crystal  space group  system  theory  remark  E_vac − E_VBM [eV]
Ag5AsSe4  P1  (001) surface  ML-r2SCAN+rVV10  -  5.36
BaZnMgP2 (010) surface  #1  -  ML-r2SCAN+rVV10  -  3.71
Li2HfI6 (01-11) surface  #147  -  ML-r2SCAN+rVV10  -  6.51
HgScIO6 (10-12) surface  #163  -  ML-r2SCAN  -  7.17
elpasolite K2NaAlF6 (110) surface  -  -  ML-r2SCAN  -  8.06
Hf2Pd2AlBi  I-42d  (103) surface  ML-r2SCAN  -  4.03
C5H7N5O6 (001) surface  #2  -  ML-r2SCAN+rVV10  -  6.64
ordered Sr0.5Ca1.5Mn3Te2S8Pb (100) surface  #82  -  ML-r2SCAN+rVV10  -  5.31
Pb4EuSb3O13 (010) surface  #8  -  ML-r2SCAN  -  5.59
Na2Er2B2TeO10 (010) surface  #14  -  ML-r2SCAN  4f levels left out  5.73
fluorite CaF2 (111) surface  -  -  ML-r2SCAN  -  8.53
Ga27P26N (110) surface  #216  -  ML-r2SCAN  -  5.53
NdFeO3 (100) surface  #62  -  ML-r2SCAN  4f levels left out  5.47
VCoGe  F-43m  (100) surface  ML-r2SCAN  -  4.01
AlTaO4  I41/a  (101) surface  ML-r2SCAN  -  7.24
Ba4GeAs4  P-43n  (100) surface  ML-r2SCAN  -  2.93